These calculated values have been blurred a little, so none is exact

According to approximate HSE06, the Ba_Hf-Cu_i complex in monoclinic HfO2 (space group P21/c) has a pair binding energy (Ba_Hf(-2) + Cu_i(-1) → Ba_Hf–Cu_i(-3)) of -0.21 eV.
According to approximate HSE06, a nearest-neighbor pair of Ge on the Si site and Ge at a Si site in diamond cubic Si has a binding energy (positive if they attract) (between neutral defects) of -0.23 eV.
At the approximate HSE06 level, Co on interstitial sites, q = +1 in LaAlO3 (space group R-3c) (rhombohedral) (remark: At the highest saddle the closed shell isn't the lowest electronic state; If the spin changes on the way, to 2 unpaired electrons, the barrier in r2SCAN could be as low as 1.99 eV; If the spin changes on the way, to 2 unpaired electrons, the barrier in HSE06 could be as low as 1.74 eV) shows a migration barrier (along [1 2 -1]) of 2.99 eV.
According to approximate HSE06, substitutional N on the O site as a nearest neighbour of the O monovacancy in alpha-Al2O3 (space group R-3c) (remark: at or just beyond a band edge in HSE06) has a -1/-3 charge-state transition energy above the VBM of 8.11 eV.
At the approximate HSE06 level, Ca occupying one Ga site and the Mg-on-Ga substitution on neighbouring sites in β-Ga2O3 (remark: the host may rearrange around Ca_Ga–Mg_Ga(+1)) shows a +1/0 ionization level above the VBM of 0.46 eV.